Calculated results with some random noise added

Formula & Case & Theory & Remark & Thermodynamic +1/-3 level above the valence band [eV] \\
\hline
monoclinic HfO2 & complex of niobium replacing a hafnium atom and the hafnium vacancy & approximate HSE06 & the host may rearrange around Nb_Hf–v_Hf(+1); Nb_Hf–v_Hf can rearrange into a lower defect & 1.46 \\